Estimated by a model fitted to DFT

ceria (CeO$_2$), defect pair of a boron-for-cerium substitution and a chlorine-for-oxygen substitution by ML-estimated HSE (remark: shallow levels aren't counted) -> transition level ε(0/2+) measured from the VBM 1.01 eV
monoclinic HfO$_2$, defect pair of a silicon-for-oxygen substitution and an oxygen vacancy by surrogate HSE (remark: shallow levels aren't counted) -> transition level ε(2-/-) measured from the VBM 4.94 eV
tetragonal TiSrO$_3$ [#140], selenium diffusing interstitially, tetragonal, charge state +4 by ML-HSE -> migration barrier 2.05 eV
zinc-blende SiGe [F-43m], Zn on Si's site next to interstitial F, an ordered alloy by surrogate HSE -> binding energy of the complex for Zn$_\text{Si}^{-}$ + F$_\text{i}^{+}$ -> (Zn$_\text{Si}$-F$_\text{i}$)$^{0}$ (energy cost of separating the pair) 0.69 eV
β-Ga$_2$O$_3$ [#12], defect pair of a barium-for-gallium substitution and a strontium-for-gallium substitution by ML-estimated HSE (remark: shallow levels aren't counted) -> transition level ε(2-/-) measured from the VBM 1.75 eV
alpha-Ge, defect pair of substitutional bismuth and a nitrogen interstitial by surrogate HSE -> binding energy of the complex for Bi$_\text{Ge}^{+}$ + N$_\text{i}^{-}$ -> (Bi$_\text{Ge}$-N$_\text{i}$)$^{0}$ (energy cost of separating the pair) 0.75 eV
monoclinic ZrO$_2$ [#14], niobium diffusing interstitially, monoclinic, charge state 0 by estimated HSE -> migration barrier 2.51 eV
zinc-blende InP, defect pair of a titanium-for-indium substitution and a cobalt interstitial by ML-predicted HSE -> binding energy of the complex for Fermi level in the middle of the gap (energy cost of separating the pair) -0.14 eV
diamond cubic Si [Fd-3m], Ag on Si's site next to Te on Si's site by ML-HSE (remark: shallow levels aren't counted) -> transition level ε(+/2+) measured from the VBM 0.03 eV
zinc-blende GaP [#216], defect pair of a carbon-for-phosphorus substitution and a sulfur-for-phosphorus substitution by surrogate HSE -> binding energy of the complex for C$_\text{P}^{-}$ + S$_\text{P}^{+}$ -> (C$_\text{P}$-S$_\text{P}$)$^{0}$ (energy cost of separating the pair) 0.38 eV
CoSi2 [Fm-3m], Cr migration by the vacancy mechanism, fluorite-type, on Si's site, paired with a vacancy of Si by ML-estimated r²SCAN -> migration barrier 1.82 eV
bixbyite In$_2$O$_3$ [#206], defect pair of a gallium-for-indium substitution and a selenium-for-oxygen substitution by ML-predicted HSE (remark: shallow levels aren't counted) -> transition level ε(2+/4+) measured from the VBM 0.84 eV
theta-Al$_2$O$_3$, defect pair of a fluorine-for-oxygen substitution and a zinc-for-aluminum substitution by estimated HSE (remark: shallow levels aren't counted) -> donor ionization energy (0/+) 6.23 eV
cubic Pt [#225], silver–vacancy pair moving on the platinum sublattice, fcc by ML-estimated r²SCAN -> migration barrier 1.54 eV
cubic MgO [#225], chlorine–vacancy pair moving on the oxygen sublattice, rock-salt, charge state +1 by ML-HSE -> migration barrier 4.81 eV
zinc-blende ZnTe, defect pair of a beryllium-for-zinc substitution and a hydrogen interstitial by ML-predicted HSE -> binding energy of the complex for Be$_\text{Zn}^{0}$ + H$_\text{i}^{-}$ -> (Be$_\text{Zn}$-H$_\text{i}$)$^{-}$ (energy cost of separating the pair) 0.35 eV
cubic Al$_5$Y$_3$O$_{12}$ [#230], nitrogen diffusing interstitially, garnet, charge state -3 by ML-predicted r²SCAN -> migration barrier 1.48 eV
rhombohedral AlLaO$_3$, defect pair of a hafnium-for-aluminum substitution and a nickel-for-aluminum substitution by ML-estimated HSE (remark: shallow levels aren't counted) -> transition level ε(2+/3+) measured from the VBM 0.1 eV
orthorhombic NiSi [#62], ruthenium–vacancy pair moving on the silicon sublattice, orthorhombic by ML-r²SCAN -> migration barrier 1.81 eV
α-quartz GeO$_2$, defect pair of an iodine-for-oxygen substitution and an yttrium-for-germanium substitution by ML-HSE -> binding energy of the complex for I$_\text{O}^{+}$ + Y$_\text{Ge}^{+}$ -> (I$_\text{O}$-Y$_\text{Ge}$)$^{2+}$ (energy cost of separating the pair) 1.95 eV
β-Si$_3$N$_4$ [#176], defect pair of an aluminum-for-silicon substitution and a gallium-for-silicon substitution by surrogate HSE -> binding energy of the complex for Al$_\text{Si}^{0}$ + Ga$_\text{Si}^{-}$ -> (Al$_\text{Si}$-Ga$_\text{Si}$)$^{-}$ (energy cost of separating the pair) 0.2 eV
La2O3 [P-3m1], Zr migration by the interstitial mechanism, hexagonal, charge +4 by estimated r²SCAN -> migration barrier 1.93 eV
cubic Cu$_2$O [#224], platinum diffusing interstitially, cuprite, charge state +2 by ML-predicted r²SCAN -> migration barrier 1.01 eV
cubic ZnS [#216], zirconium diffusing interstitially, zinc-blende, charge state 0 by estimated HSE -> migration barrier 1.22 eV